Q: What does ML-r2SCAN+rVV10 shifted to the HSE06 gap give for Cr2LaK3S6 (C2/m, no. 12)?
A: The refractive index in the long-wavelength limit is 2.36.

Q: What does ML-r2SCAN+rVV10 shifted to the HSE06 gap give for CaPTe3 (P21/c)?
A: The refractive index in the long-wavelength limit is 3.00.

Task: estimate the ML-r2SCAN shifted to the HSE06 gap result for YSbF8 (P2_1/m, no. 11).
Answer: refractive index in the long-wavelength limit 1.481

Q: What does ML-r2SCAN+rVV10 shifted to the HSE06 gap give for ZrK2O2S (C2/c, no. 15)?
A: The refractive index in the long-wavelength limit is 1.88.

Task: estimate the ML-r2SCAN shifted to the HSE06 gap result for ZrPr2Te5 (Pnma, no. 62).
Answer: refractive index in the long-wavelength limit 3.54

Q: What does ML-r2SCAN shifted to the HSE06 gap give for Ag3SbAsPtRh3O12 (C2/m, no. 12)?
A: The refractive index in the long-wavelength limit is 2.62.

Task: estimate the ML-r2SCAN+U shifted to the HSE06 gap result for BaMn(PO4)2 (P-3).
Answer: refractive index in the long-wavelength limit 1.93

Q: What does ML-r2SCAN+rVV10 shifted to the HSE06 gap give for CdCa3Ba2Te2S4 (P4/nmm, no. 129)?
A: The refractive index in the long-wavelength limit is 2.37.